Formula	Functional	Remark	Result
LaLuO3/SrHfO3 heterostructure on a (001) Ca0.5Pb0.5HfO3 substrate	an ML model of a dielectric-dependent hybrid + SOC	this method failed a lab check	conduction band offset (SrHfO3 relative to LaLuO3) -1.11 eV
YxBi1−xInO3 (x = 0.5)/SrxPb1−xTiO3 (x = 0.5) heterostructure on a (001) KTaO3 substrate	an ML model of a dielectric-dependent hybrid + SOC	this method failed a lab check	conduction band offset (Sr0.5Pb0.5TiO3 relative to Y0.5Bi0.5InO3) -1.47 eV